| Compound | Space group | Case | Theory | Remark | E_f(q = -1, EF = E_VBM) [eV] |
|---|---|---|---|---|---|
| K2O3Te | P-3, No. 147 | F substituting for O, at the allowed chemical potentials that minimize its formation energy | ML-r2SCAN with HSE06 band edges | further charges may be stable | 4.8 |